Approximate values from a learned model for materials that may not exist (not first-principles results)

## film of Cu(001) on LiF(001)
ML-r²SCAN+rVV10 results
remark: this method failed a lab check
interfacial work of separation: 0.37 J/m^2

## orthorhombic Rb2 S2 Sn1 (Ibam, orthorhombic)
ML-r²SCAN+rVV10 and HSE06 results
static dielectric constant κ: 8.6